Estimates for ideal, clean interfaces

When RuO2(100) covered by ZrSi(010) is calculated with ML-r2SCAN+rVV10, the ideal work of separation is 3.4 J m-2. We ran ML-r2SCAN+rVV10 on Cu2CdSiTe4(110) covered by Th3P4(110) and found that its ideal work of separation is 1.5 J m-2.